Estimated by a model fitted to DFT

SiC, Ta_i(+1), 4H by ML-r2SCAN => migration barrier 2.4 eV